- tetragonal NiRhGa2(111) (P4/mmm): ML-r2SCAN work function 4.79 eV
- tetragonal SnSiSbP(100) (P4mm): ML-r2SCAN+rVV10 work function 4.47 eV